Estimates, from a fitted model

Columns: ML-estimated H_V [GPa]; ML-estimated enthalpy of formation [eV per atom]; ML-estimated volume per atom [Å³ per atom]
Nb$_{5}$SiP$_{2}$ = 13.0 -0.9 15.69
PtIn0.0228Sb0.5472Bi1.35 = 4.65 -0.36 24.4
ScTiNb = 2.33 -0.05 19.90
AlB4 = 21.3 -0.07 8.21
YbMo$_{2}$C$_{2}$ = 9.3 -0.31 13.07
Zn$_{0.98}$Hg$_{0.02}$Se = 1.32 -0.8 22.8
SrCr$_{4}$ = 3.98 0.23 18.13
hexagonal HoP$_{2}$ (space group P6/mmm, hexagonal) = 7.6 -1.2 19.33